We used a machine-learned model to estimate what the named method would give for every value below; these are not calculations or measurements. Some random noise has been added.

When the 1NN complex of one Be atom in place of a host Zr atom with the Mn_i defect in ZrSiO4 (I41/amd) is treated with ML-predicted HSE06, the complex binding energy (sum of the two neutral formation energies minus that of the neutral pair) is 7.4 eV.
Next is interstitial C with the N_i defect as its nearest neighbour in Ge (Fd-3m), where ML-predicted HSE06 puts the association energy (energy released on pairing, with all species neutral) at about 2.4 eV.
The ML-predicted HSE06 value of the pair binding energy for interstitial Sc and C on the Zn sublattice in adjacent positions in the wurtzite ZnO lattice (remark: all defects neutral) is 2.4 eV.
Note on the Na_Si substitutional defect directly beside Ti substituting for Si in Si: binding energy (separated minus paired, all defects neutral) with ML-predicted HSE06 is about 2.1 eV.
ML-predicted r2SCAN+rVV10 | a film of Cu(111) on ZrO2-ended cubic perovskite-type BaZrO3(001) with 10.4 atoms/nm² of Zr at the interface (remark: this method failed a lab check: a work of adhesion's change between two substrates) | work of separation after relaxation | about 2.5 J/m2
Density functional theory with ML-predicted r2SCAN puts the best-site segregation energy (interface minus semiconductor interior) for C occupying one Si site at the interface between V5Si3 and SiGe(001) (remark: an idealized interface) at -2.2 eV.
When the nearest-neighbour pair of the Na_i defect and the Cr interstitial in zinc-blende ZnTe is treated with ML-predicted HSE06, the neutral-state binding energy is 0.9 eV.
Note that the ML-predicted HSE06 defect-pair binding energy (all species neutral, positive for attraction) for the first-neighbour pair formed by the Re_Ge substitutional defect and an interstitial vanadium atom in SiGe (F-43m) is 2.3 eV.
Evaluating the impurity-modified work of separation for Au(001) on TaN-ended Ta2N(10-11) (ε-Fe2N structure) with 3.5 atoms of Cl per square nanometre trapped beneath the film (remark: not checked against measurements) with ML-predicted r2SCAN gives 0.9 J/m2.
Our ML-predicted r2SCAN+rVV10 estimate of the relaxed separation work for Nb(110) on rock salt-type MgO(001) with C at a coverage of 2/3 ML where the two meet (remark: this method failed a lab check: a work of adhesion's change between two substrates) is 1.0 J/m2.
Our ML-predicted HSE06 estimate of the defect-pair binding energy for Fe on the Ge sublattice directly beside the Ni_i defect in SiGe (remark: all defects neutral) is 1.55 eV.
The value we adopt for the ML-predicted HSE06 neutral-pair binding energy of a pair of adjacent defects in SiGe, ordered as zinc blende (the real alloy is random) comprising the Ba_Si substitutional defect and O substituting for Ge is about 3.8 eV.
If you need the binding energy (separated minus paired, all defects neutral) for a defect pair in SiC (F-43m) with Ti at an interstitial site next to As on the Si sublattice, ML-predicted HSE06 gives 0.96 eV.
Method: ML-predicted HSE06; property: pair binding energy; structure: the nearest-neighbour pair of Co occupying one Mo site and one Ru atom in an interstitial position in bulk 2H-MoS2 (remark: all defects neutral); value: 1.64 eV.
